# Estimates from a network trained on simulations

1. CeTi2O5 (P-1): ML-r2SCAN+U effective hole mass 14.9 m_e
2. Rb3Y6HO5F10 (Pc): ML-r²SCAN effective hole mass 6.7 m_e
3. K4SrCaTh2Se8 (P21/m): ML-r2SCAN+rVV10 effective hole mass 1.54 m_e
4. YTa3Cu4O14 (Cc): ML-r²SCAN effective hole mass 6.0 m_e
5. CuPS (Pnma): ML-HSE06+SOC effective hole mass 0.46 m_e
6. BaZrSe3 (P63): ML-HSE06 with spin-orbit coupling where it matters, averaged at 300 K, over all directions ⟨mh*⟩ (HSE06) 0.56 m_e
7. Cu6I5Br (P3m1): ML-r2SCAN+rVV10 effective hole mass 1.12 m_e
8. Ba2EuB6O12 (Pbam): ML-r²SCAN effective hole mass 48 m_e
9. Mg4AsTe2I (I-42m): ML-r2SCAN+rVV10 effective hole mass 1.30 m_e
10. RbNbO3 (R-3): ML-r²SCAN effective hole mass 5.0 m_e
11. C9H8N2S5 (P-1): ML-r2SCAN+rVV10 effective hole mass 5.9 m_e
12. KTl2VSe4 (I-42m): ML-r2SCAN+rVV10 effective hole mass 0.84 m_e
13. NiAl2Cl8 (P-31m): ML-r2SCAN+U+rVV10 effective hole mass 8.0 m_e
14. Ag2Mg2SiO5 (I4/mcm): ML-r²SCAN effective hole mass 2.19 m_e
15. Sb2N5F11 (C2/c): ML-r2SCAN+rVV10 effective hole mass 19.8 m_e
16. CaNiSiO4 (Pnma): ML-r2SCAN+U effective hole mass 6.0 m_e
17. NaSbF6 (Fm-3m): ML-r²SCAN effective hole mass 12.7 m_e
18. SrGa2As2O (R3m): ML-r²SCAN effective hole mass 0.44 m_e
19. CaCuSF (P4/nmm): ML-r²SCAN effective hole mass 1.35 m_e
20. LiYVO4 (P-421m): ML-r2SCAN+U effective hole mass 9.5 m_e
21. AgAl5Se4S4 (P-42m): ML-r²SCAN effective hole mass 1.63 m_e
22. hexagonal Pr(OH)3: ML-r²SCAN effective hole mass 1.26 m_e
23. Rb2SbAt5 (I4mm): ML-r2SCAN+rVV10 effective hole mass 0.69 m_e
24. H13C12INClO4 (P1): ML-r2SCAN+rVV10 effective hole mass 7.9 m_e
25. Ge14H16As4O3 (P-1): ML-r2SCAN+rVV10 effective hole mass 1.72 m_e
26. NaYCd2Te4 (P-3m1): ML-r2SCAN+rVV10 effective hole mass 0.63 m_e
27. Rb2LiAsO4 (P21/m): ML-r²SCAN effective hole mass 7.4 m_e
28. C7H13IO5 (Pna21): ML-r2SCAN+rVV10 effective hole mass 9.1 m_e
29. K2Sc2TeS6 (C2/m): ML-r2SCAN+rVV10 effective hole mass 1.39 m_e
30. CsCoF3·2H2O (Pcca): ML-r2SCAN+U effective hole mass 26.4 m_e
31. MgGa2S4 (C2/c): ML-r²SCAN effective hole mass 1.51 m_e
32. RaSnGeO5 (C2/c): ML-r²SCAN effective hole mass 3.18 m_e